1. O11Y8 in P-3m1, O vacancy hopping, ion charge: -2, path: the easiest: ML-r2SCAN on a learned potential's paths migration barrier 1.1 eV
2. amorphous (MgO)0.652(TiO2)0.243(Ta2O5)0.105: ML-r2SCAN (remark: a learned potential made the glass) static dielectric constant 17
3. CrSb in P213, (100) surface: ML-PBEsol work function 4.4 eV
4. C10H8N6 in P2_1: ML-r2SCAN+rVV10 bulk modulus 14 GPa
5. Sr6Ca2In10Ag15Rh3 in Cmmm: ML-r2SCAN plasma frequency 3.6 eV
6. B10Ga5Ni14 in Fmmm: ML-PBEsol phonon-limited resistivity at 300 K 43 μΩ cm
7. amorphous In28Te72 (at.%): ML-r2SCAN+rVV10 (remark: a learned potential made the glass) density 5.7 g/cm³
8. CsS3Sn in P-1: ML-r2SCAN+rVV10 mean electron effective mass 0.8 m_e
9. amorphous Si95P5 oxynitride with 40% N: ML-r2SCAN+rVV10 (remark: a learned potential made the glass) Young's modulus 137 GPa
10. (110) PbRuZr2 surface in Fm-3m: ML-BEEF-vdW, on RPBE's structures adsorption energy of N by BEEF-vdW -1.8 eV
11. α-chromium metal, isolated Au solute atom: ML-r2SCAN heat of solution from its element 1.0 eV
12. VZn3 on a SiGe(110) substrate: ML-r2SCAN with HSE06 band edges (remark: this method failed a lab check) electron barrier 0.7 eV